Output of a DFT surrogate for real and hypothetical materials

Compound & Space group & Functional & Cohesion energy [eV per atom] \\
\hline
S6SbY3 & Cmc2_1, #36 & ML-r2SCAN meta-GGA & 5.09 \\
Ru3Ta4O14 & P42/mnm & ML-r2SCAN meta-GGA & 6.65 \\
B16F6H13N5S & P1, #1 & ML-r²SCAN+rVV10 & 4.96 \\
CoIrPd2 & P4/mmm, #123 & ML-r2SCAN meta-GGA & 4.90 \\
Ga2IrLa2 & C2/m, #12 & ML-r2SCAN meta-GGA & 4.93 \\
Ba2HfSe4 & I4/mmm & ML-r²SCAN+rVV10 & 5.16 \\
Bi4O7Pb & Cm, #8 & ML-r²SCAN+rVV10 & 4.08 \\
ZrAg2Sb2 & Cmcm & ML-r²SCAN+rVV10 & 3.90 \\
ZnSb8MoIr8 & I4/m & ML-r2SCAN meta-GGA & 4.87 \\
Co3Ga2Rh3 & Cmcm, #63 & ML-r2SCAN meta-GGA & 4.79 \\
Ag7Hf & Fm-3m, #225 & ML-r2SCAN meta-GGA & 3.27 \\
Ga2NiRh3Si4 & P-4m2, #115 & ML-r2SCAN meta-GGA & 5.11 \\